# Values estimated by a neural network for real and hypothetical materials (not first-principles results)

When BaZnBe2(GaO3)2F2 [P-3] is calculated with ML-r2SCAN (remark: without LO-TO splitting), the ω_max(Γ) is 917 cm-1.

We ran ML-r2SCAN on La4Ni(310) [I4/m] and found that its E_vac − E_F is 2.88 eV.